# Learned estimates of DFT results (not first-principles results)

Pt3CuIn2Gd3 (P-62m, hexagonal), (11-21) surface; ML-RPBE; ΔE_ads(CH3) at the RPBE level: 0.70 eV
TcCaO3 (Pnma, orthorhombic), (100) surface; ML-RPBE; O adsorption energy (RPBE): 0.04 eV
AgPdSr (Pnma, orthorhombic), (101) surface; ML-r²SCAN; r²SCAN adsorption energy of CH3: 0.52 eV
Pd2LaK (Pmmn, orthorhombic), (001) surface; an ML model of the study of adsorption in HSE06 (starting from r2SCAN's structures); ΔE_Cl* (HSE06): -1.85 eV